Estimates for ideal, clean interfaces

| formula | functional | remark | W_sep [J/m2] |
|---|---|---|---|
| cubic PbSe(110) covered by tetragonal Sn(110) | surrogate r²SCAN+rVV10 | this method failed a lab check: work of separation | 0.66 |
| rhombohedral RbLuSe2(11-20) covered by cubic ZrO2(111) | surrogate r²SCAN+rVV10 | - | 0.84 |
| orthorhombic In4Se3(010) covered by cubic Pt(111) | surrogate r²SCAN+rVV10 | this method failed a lab check: work of separation | 1.58 |
| cubic TmIn3(110) covered by cubic Mo(110) | surrogate r²SCAN+rVV10 | - | 3.1 |